Machine-learning estimates, not calculations

{"compound": "SiC", "system": "Mg(Si) diffusing via V(Si) [-3], 3C", "method": "ML-predicted HSE06", "hopping barrier for long-range diffusion [eV]": 3.93}